{"compound": "Ag2WO4", "space_group": "Fddd", "method": "ML-DFT-HSE06", "predicted electronic band gap [eV]": 2.98}
{"compound": "C32H30Ag2N4O8", "space_group": "P-1", "method": "ML-DFT-HSE06", "predicted electronic band gap [eV]": 3.43}
{"compound": "CuAgMo7W7S32", "space_group": "Pm", "method": "ML-DFT-HSE06", "predicted electronic band gap [eV]": 0.81}
{"compound": "Si11As4", "space_group": "C2/m", "method": "ML-DFT-HSE06", "predicted electronic band gap [eV]": 1.09}
{"compound": "Zn7Cd2HgS10", "space_group": "P21", "method": "ML-G0W0 with spin-orbit coupling", "predicted electronic band gap [eV]": 2.85}
{"compound": "Mg2HfO4", "space_group": "Cmmm", "method": "ML-DFT-HSE06", "predicted electronic band gap [eV]": 5.65}
{"compound": "SrPt2SnSi", "space_group": "P4/nmm", "method": "ML-DFT-HSE06", "predicted electronic band gap [eV]": 0.00}
{"compound": "Ca2Ta2Cr2CuO10", "space_group": "P21", "method": "ML-GW (G0W0@r2SCAN)", "predicted electronic band gap [eV]": 1.82}
{"compound": "Rb2HgPb2UO9", "space_group": "P-3m1", "method": "ML-DFT-HSE06", "predicted electronic band gap [eV]": 2.16}
{"compound": "Ag2MnGeTeSe3", "space_group": "Cm", "method": "ML-DD-RSH-CAM with spin-orbit coupling", "predicted electronic band gap [eV]": 1.28}
{"compound": "Sn2SiSe4", "space_group": "P212121", "method": "ML-DFT-HSE06", "predicted electronic band gap [eV]": 1.95}
{"compound": "Cd7AlP16", "space_group": "P1", "method": "ML-GW (G0W0@HSE06)", "predicted electronic band gap [eV]": 1.30}
{"compound": "LaGe6O4(IrO4)4", "space_group": "P21/c", "method": "ML-DFT-HSE06", "predicted electronic band gap [eV]": 0.39}
{"compound": "Ag(OCu)F", "space_group": "P212121", "method": "ML-DFT-HSE06", "predicted electronic band gap [eV]": 2.29}
{"compound": "Cs3KGd4F16", "space_group": "Pnma", "method": "ML-DFT-HSE06", "predicted electronic band gap [eV]": 8.76}
{"compound": "Ni5SiBi", "space_group": "I4/mmm", "method": "ML-DFT-HSE06", "predicted electronic band gap [eV]": 0.00}